Properties predicted by machine learning for known or invented materials (not simulated directly):

ML-r2SCAN run on monoclinic ZnWO3F2 (P2_1/m, monoclinic), (0 0 1) slab, from the bulk band edges finished: E_vac − E_VBM = 8.9 eV
ML-HSE06 run on monoclinic Ga7PSe20 (Cm, monoclinic) finished: predicted bandgap energy = 1.8 eV
ML-r2SCAN run on orthorhombic MoRuGa2 (Pmn2_1, orthorhombic) finished: formation energy from the elements = -0.2 eV per atom
ML-r2SCAN run on cubic Rb3Si19B4 (P-43n, cubic), (1 1 0) slab finished: E_surf = 1.0 J/m^2
ML-r²SCAN+rVV10 run on Ru(0001) on TaN-ended Ta2N(10−11) (ε-Fe2N structure) (remark: this method failed a lab check) finished: work of separation = 3.7 J/m^2
ML-r2SCAN run on V2ZnFePt4 (Pmmn) finished: elastic shear modulus = 93 GPa
ML-r²SCAN+U run on CaTh(CO3)2 (Fddd), at 300 K finished: lattice thermal conductivity κl in the absence of isotopic disorder = 2.5 W/m-K
ML-r2SCAN run on orthorhombic Na8LiPd3 (Imm2, orthorhombic) finished: electron-phonon resistivity at 300 K = 14 uOhm cm
ML-r2SCAN run on orthorhombic barium metatantalate (Pnma, orthorhombic), paired Ba-on-Ta and Ta-on-Ba antisites, charge: 0 finished: formation energy of a pair of neighbouring anti-site defects = 6.6 eV
ML-HSE06 run on monoclinic Ca7TaSi4O17F (Pc, monoclinic), vacant O site (remark: further charges may be stable) finished: (+1/0) defect level above the top of the valence band = 4.4 eV
ML-r2SCAN run on hexagonal Ag2AlSn3Ge3 (P6_3/mmc, hexagonal) finished: elastic shear modulus = 20 GPa
ML-r²SCAN+U run on tetragonal Rb2VBr3ClF (P4/mmm, tetragonal) finished: valence-band hole effective mass = 7 m_e
ML-HSE06 run on triclinic Ba3Sr4La3Pr3NiTe12 (P1, triclinic) (remark: 4f levels left out) finished: predicted bandgap energy = 0.3 eV
ML-r²SCAN+rVV10 run on (Sc2O3)0.408(HfO2)0.592 glass (remark: a learned potential made the glass) finished: energy of formation from the elements = -3.8 eV per atom
ML-r²SCAN+rVV10 run on triclinic Ag2Te3O7 (P-1, triclinic) finished: elastic shear modulus = 16 GPa
ML-r²SCAN+rVV10 run on Nb(110) contact to 1L-MoSe2 finished: unrelaxed W_sep = 1.7 J/m^2